# Estimates from a network trained on simulations for possibly hypothetical materials (not calculations)

crystal	space group	case	functional	remark	result
interface between Sr3Ni and a-Al2O3	-	-	ML-DFT-r2SCAN	a learned potential made the glass	unrelaxed W_sep 2.30 J m⁻²
PtP2O6	Pmna	N on O's site, in the growth that favours it most	ML-r²SCAN with HSE06 band edges	further charges may be stable	defect formation energy E^f for a mid-gap Fermi level 2.19 eV
amorphous SiO2/HfO2 with an oxide layer of Nd, at 3.6×10¹⁴ cations/cm²	-	-	ML-DFT-r2SCAN	a learned potential made the glass; this method failed a lab check; the HfO2 is largely crystalline	V_th shift -0.574 V
Sc3InSb4O16	No. 11	-	ML-r²SCAN+rVV10	-	hole effective mass 2.89 m_e